Estimated by a model fitted to DFT

With estimated r2SCAN+rVV10, we obtain for Pm-3m RuAl(110) on P42/mnm FeGa3(001) (remark: this method failed a lab check: work of separation) a work of separation W_sep of 3.31 J m⁻².

Calculations on Pnma Cr3C(010) on Pm-3m ErMg(111) with estimated r2SCAN+rVV10 yield a work of separation W_sep of 3.81 J m⁻².

With estimated r2SCAN+rVV10, we obtain for P4/mmm TiAl(101) on F-43m DyNiSb(110) (remark: this method failed a lab check: work of separation) a work of separation W_sep of 2.5 J m⁻².

Calculations on MoO2(10-1) (P2_1/c)/BaAg2(121) (Imma) with estimated r2SCAN+rVV10 yield a work of separation W_sep of 1.35 J m⁻².

Calculations on Fm-3m ScB12(100) on I41md NbP(001) with estimated r2SCAN+rVV10 yield a work of separation W_sep of 4.11 J m⁻².

Calculations on Pm-3m Ti3InN(100) on P-6m2 WN(10-10) with estimated r2SCAN+rVV10 yield a work of separation W_sep of 4.5 J m⁻².

Calculations on YbIn(100) (Pm-3m)/WS2(0001) (P6_3/mmc) with estimated r2SCAN+rVV10 (remark: this method failed a lab check: work of separation) yield a work of separation W_sep of 1.35 J m⁻².

With estimated r2SCAN+rVV10, we obtain for Fm-3m Pt(111) on P21/m Nb2Se3(10-1) a work of separation W_sep of 1.59 J m⁻².

With estimated r2SCAN+rVV10, we obtain for VB2(10-12) (P6/mmm)/GeSe(100) (Pnma) (remark: this method failed a lab check: work of separation) a work of separation W_sep of 2.02 J m⁻².

With estimated r2SCAN+rVV10, we obtain for VIr3(111) (Pm-3m)/KO(111) (Cmce) (remark: this method failed a lab check: work of separation) a work of separation W_sep of 0.66 J m⁻².

Calculations on LiTl(110) (Pm-3m)/ZnSb2O6(101) (P4_2/mnm) with estimated r2SCAN+rVV10 (remark: this method failed a lab check: work of separation) yield a work of separation W_sep of 2.17 J m⁻².

With estimated r2SCAN+rVV10, we obtain for Ti5Si3(10-11) (P6_3/mcm)/CoB(210) (Pnma) a work of separation W_sep of 4.11 J m⁻².

Calculations on ZrSi2(021) (Cmcm)/TaB(111) (Cmcm) with estimated r2SCAN+rVV10 yield a work of separation W_sep of 3.39 J m⁻².

Calculations on LaS(100) (Fm-3m)/Rh(100) (Fm-3m) with estimated r2SCAN+rVV10 yield a work of separation W_sep of 2.92 J m⁻².

Calculations on I4/mmm TiAl3(001) on Fd-3m ScNi2(100) with estimated r2SCAN+rVV10 yield a work of separation W_sep of 3.68 J m⁻².

With estimated r2SCAN+rVV10, we obtain for BaTiO3(110) (P4mm)/BaMg2As2(0001) (P-3m1) a work of separation W_sep of 0.97 J m⁻².

Calculations on SrMg(110) (Pm-3m)/CaZrO3(010) (Pnma) with estimated r2SCAN+rVV10 (remark: this method failed a lab check: work of separation) yield a work of separation W_sep of 0.98 J m⁻².

With estimated r2SCAN+rVV10, we obtain for LuS(100) (Fm-3m)/YPt2(110) (Fd-3m) a work of separation W_sep of 2.64 J m⁻².

With estimated r2SCAN+rVV10, we obtain for Ti4O5(101) (I4/m)/BiOCl(001) (P4/nmm) (remark: this method failed a lab check: work of separation) a work of separation W_sep of 1.6 J m⁻².

With estimated r2SCAN+rVV10, we obtain for TiRe(111) (Pm-3m)/NaLuS2(0001) (R-3m) (remark: this method failed a lab check: work of separation) a work of separation W_sep of 1.04 J m⁻².

Calculations on Ni2Ge(101) (Pnma)/YSi(010) (Cmcm) with estimated r2SCAN+rVV10 yield a work of separation W_sep of 2.88 J m⁻².

Calculations on ZrH2(101) (I4/mmm)/SrMg2As2(0001) (P-3m1) with estimated r2SCAN+rVV10 (remark: this method failed a lab check: work of separation) yield a work of separation W_sep of 1.02 J m⁻².

With estimated r2SCAN+rVV10, we obtain for NaF(001) covered by Os(0001) (remark: this method failed a lab check: a work of adhesion's change between two substrates) a work of separation W_sep of 0.48 J m⁻².

Calculations on Al(001) on SiO2(001) (α-cristobalite structure) with estimated r2SCAN+rVV10 (remark: this method failed a lab check: a work of adhesion's change between two substrates) yield a work of separation W_sep of 1.81 J m⁻².